{"compound": "Cs3Na(SeO3)2", "space_group": "P-3m1", "method": "ML-r2SCAN shifted to the HSE06 gap", "Abbe number": 40}
{"compound": "monoclinic CaBa2S3", "space_group": "P21, No. 4", "method": "ML-r2SCAN+rVV10 shifted to the HSE06 gap", "Abbe number": 15}
{"compound": "triclinic C5H6ClNbO5", "space_group": "P-1, No. 2", "method": "ML-r2SCAN+rVV10 shifted to the HSE06 gap", "Abbe number": 17}
{"compound": "rhombohedral Cr2CaAs2O7", "space_group": "R32, No. 155", "method": "ML-r2SCAN shifted to the HSE06 gap", "Abbe number": 24}
{"compound": "monoclinic Zn2UO10P2", "space_group": "C2/m, No. 12", "method": "ML-r2SCAN shifted to the HSE06 gap", "Abbe number": 34}
{"compound": "monoclinic C3H4O2N2", "space_group": "C2, No. 5", "method": "ML-r2SCAN+rVV10 shifted to the HSE06 gap", "Abbe number": 38}
{"compound": "tetragonal C17H10V4O5", "space_group": "P-42m, No. 111", "method": "ML-r2SCAN+rVV10 shifted to the HSE06 gap", "Abbe number": 9}
{"compound": "NiVF5", "space_group": "P21/c", "method": "ML-r2SCAN+U shifted to the HSE06 gap", "Abbe number": 47}
{"compound": "monoclinic Ta8Lu7TlO32", "space_group": "C2, No. 5", "method": "ML-r2SCAN shifted to the HSE06 gap", "Abbe number": 36}
{"compound": "AgWO2(AsO4)", "space_group": "P212121", "method": "ML-r2SCAN shifted to the HSE06 gap", "Abbe number": 20}
{"compound": "trigonal TiCdTeO6", "space_group": "P-31c, No. 163", "method": "ML-r2SCAN shifted to the HSE06 gap", "Abbe number": 26}
{"compound": "C15H12AuNO2", "space_group": "P-1", "method": "ML-r2SCAN+rVV10 shifted to the HSE06 gap", "Abbe number": 13}
{"compound": "CsAlGe6B4S6O14", "space_group": "C2/m", "method": "ML-r2SCAN shifted to the HSE06 gap", "Abbe number": 30}
{"compound": "Cu3AuF8", "space_group": "P-1", "method": "ML-r2SCAN shifted to the HSE06 gap", "Abbe number": 12}
{"compound": "triclinic PdFeMnLi3F11", "space_group": "P-1, No. 2", "method": "ML-r2SCAN+U shifted to the HSE06 gap", "Abbe number": 16}
{"compound": "orthorhombic ZrRb2Si3O9", "space_group": "Pnnm, No. 58", "method": "ML-r2SCAN shifted to the HSE06 gap", "Abbe number": 61}
{"compound": "monoclinic HfRb2O3", "space_group": "C2/c, No. 15", "method": "ML-r2SCAN+U shifted to the HSE06 gap", "Abbe number": 43}
{"compound": "C5H6N4OS", "space_group": "C2/c", "method": "ML-r2SCAN+rVV10 shifted to the HSE06 gap", "Abbe number": 17}
{"compound": "tetragonal SnCs2Br5F", "space_group": "I4mm, No. 107", "method": "ML-r2SCAN+rVV10 shifted to the HSE06 gap", "Abbe number": 21}
{"compound": "Ca3GeO5", "space_group": "Cm", "method": "ML-r2SCAN shifted to the HSE06 gap", "Abbe number": 43}
{"compound": "hexagonal YSr3B9O18", "space_group": "P63/m, No. 176", "method": "ML-r2SCAN shifted to the HSE06 gap", "Abbe number": 72}
{"compound": "C7H10FN3O3S", "space_group": "P-1", "method": "ML-r2SCAN+rVV10 shifted to the HSE06 gap", "Abbe number": 33}
{"compound": "tetragonal FeSr2AsO6", "space_group": "P4mm, No. 99", "method": "ML-r2SCAN+U shifted to the HSE06 gap", "Abbe number": 22}
{"compound": "triclinic (C6H8N2)(C6I2F4)", "space_group": "P-1, No. 2", "method": "ML-r2SCAN+rVV10 shifted to the HSE06 gap", "Abbe number": 21}
{"compound": "trigonal RbGeScCl6", "space_group": "P-31c, No. 163", "method": "ML-r2SCAN shifted to the HSE06 gap with spin–orbit coupling", "Abbe number": 20}
{"compound": "C22H20N2O18W2", "space_group": "P-1", "method": "ML-r2SCAN+rVV10 shifted to the HSE06 gap", "Abbe number": 14}
{"compound": "orthorhombic C3H8MgS2O6", "space_group": "P212121, No. 19", "method": "ML-r2SCAN+rVV10 shifted to the HSE06 gap", "Abbe number": 51}
{"compound": "rhombohedral ScMg2RuO6", "space_group": "R3, No. 146", "method": "ML-r2SCAN shifted to the HSE06 gap", "Abbe number": 9}
{"compound": "triclinic CdNa2RbBr5", "space_group": "P-1, No. 2", "method": "ML-r2SCAN+rVV10 shifted to the HSE06 gap", "Abbe number": 29}
{"compound": "VSbTe3S7O30", "space_group": "Cc", "method": "ML-r2SCAN shifted to the HSE06 gap", "Abbe number": 38}
{"compound": "monoclinic LiSnSO5H", "space_group": "P21/c, No. 14", "method": "ML-r2SCAN+U shifted to the HSE06 gap", "Abbe number": 35}
{"compound": "Ba5OS4", "space_group": "I4", "method": "ML-r2SCAN+rVV10 shifted to the HSE06 gap", "Abbe number": 15}